Output of a DFT surrogate (not simulated directly):

Q: What does ML-DFT (PBEsol) give for a (0001) slab of Sc<sub>2</sub>Cr<sub>3</sub>Si in P6<sub>3</sub>/mmc?
A: The γ<sub>surf</sub> is 2.17 J/m².

Q: What does ML-r2SCAN, with HSE06's ε∞ give for Ba<sub>6</sub>Mg<sub>3</sub>ZrTi<sub>2</sub>O<sub>15</sub> in C2?
A: The static dielectric constant ε<sub>0</sub> is 27.1.